Surrogate-model predictions for real and hypothetical materials (not first-principles results):

formula	space group	method	result
CaCdAu4Se4O4	P-1	ML-hybrid DFT (HSE06)	electronic dielectric constant 7.27
Pb<sub>5</sub>Mo<sub>4</sub>TiO<sub>15</sub>	Cm	ML-hybrid DFT (HSE06)	electronic dielectric constant 7.36
RaPb<sub>3</sub>Se<sub>4</sub>	P-62c	ML-DFT (r2SCAN)	optical dielectric constant calculated with r2SCAN 10.5
BaTeF<sub>6</sub>	Cm	ML-r²SCAN and r²SCAN+rVV10	electronic dielectric constant 2.57